Estimates for ideal, clean interfaces

Formula  Method  Remark  Interfacial work of separation [J/m²]
tetragonal NdOCl(001) grown on cubic KI(100)  estimated r²SCAN+rVV10  -  0.17
cubic Nb(110) grown on tetragonal WSi$_2$(001)  estimated r²SCAN+rVV10  -  4.46
P4/mmm MnPt(101) on R-3m HgIn(01-12)  estimated r²SCAN+rVV10  -  2.06
monoclinic TaSe$_3$(001) grown on monoclinic MgWO$_4$(110)  estimated r²SCAN+rVV10  this method failed a lab check: work of separation  0.38